- Ta₂Ru₃Zn₂ in I4/mmm, No. 139: ML-DFT (r2SCAN) plasma frequency 2.60 eV
- melt-quenched amorphous Si₂₇Ge₂₆Se₂₆Te₂₁: ML-r2SCAN with HSE06's shift (remark: a learned potential made the glass; this method failed a lab check) estimated Tauc gap 1.01 eV
- P-31m Li2ZrF6(10-11) on Pmc21 InGaN2(110) [wurtzite (10-10)], fit 3: ML-r2SCAN+rVV10 with HSE06 band edges valence offset (film less substrate) -5.14 eV
- K₂Ag₂US₄ in C2/m, No. 12: ML-DFT (r2SCAN) (remark: without LO-TO splitting) top optical phonon 295 cm⁻¹
- In8As7P in F-43m, Pr on In's site, in the growth that favours it most: ML-r2SCAN+rVV10 with HSE06 band edges (remark: further charges may be stable) formation energy with Fermi level in mid gap 1.97 eV
- SrMg₃In₄ in P4/mmm, No. 123: ML-DFT (r2SCAN) bulk modulus 40.7 GPa
- ThTlV₅PbO₁₆ in P2₁2₁2₁, No. 19: ML-DFT (r2SCAN) shear modulus 24.0 GPa
- melt-quenched amorphous B₀.₇₄Si₀.₂₆O₁.₀₉N₀.₃₆: ML-r2SCAN+rVV10 (remark: a learned potential made the glass) density 2.05 g/cm³